Formula & Space group & Theory & Interband ε2 (0.5 eV) \\
\hline
Sr$_{3}$Rh$_{2}$Zn$_{9}$ & Immm & ML-r²SCAN & 88 \\
Ba$_{2}$Zn$_{12}$CoPb & P4/mmm & ML-r²SCAN & 90 \\